A fitted model's guesses for real and hypothetical materials.

B₁₃C₂(0001) deposited on NaInS₂(10-14) by ML-r2SCAN+rVV10 (remark: this method failed a lab check) => work of separation 1.69 J/m²
NbP(001) deposited on tetragonal GeO₂(101) by ML-r2SCAN+rVV10 (remark: this method failed a lab check) => work of separation 3.95 J/m²